Neural-network predictions for known or invented materials (not calculations)

With ML-r2SCANh, we obtain for Cs2Ag2SeO (Fm-3m) an ε(0) of 8. With ML-DFT-r2SCAN, we obtain for Cs3K2Rb10Os3Ru2O20 (C2/m) an ε(0) of 11.